Estimates, from a fitted model

# ML-estimated lattice parameter c [Å]
CeBr$_{4}$O$_{12}$ (space group P4$_{2}$/n), 6.9
KB$_{3}$ (space group I-4m2), 12.4
Sr$_{6}$NC$_{5}$ (space group P6$_{3}$/mcm), 11.4
RbCeTeS (space group R-3m), 25.1
CsLaSe$_{2}$ (space group R-3m), 26.2
KSi$_{2}$As$_{2}$ (space group R-3m), 19.4
Rh$_{2}$CoBi (space group I4/mmm), 7.6
DyRu4B4 (space group No. 137), 6.5